Machine-learning estimates, not calculations

CoGe2 (110) (Cmce) grown on TaB2 (10-11) (P6/mmm)
functional: ML-estimated r²SCAN+rVV10
work of separation W_sep: 2.8 J/m^2

BiOCl (001) (P4/nmm) grown on WSe2 (0001) (P63/mmc)
functional: ML-estimated r²SCAN+rVV10
work of separation W_sep: 0.3 J/m^2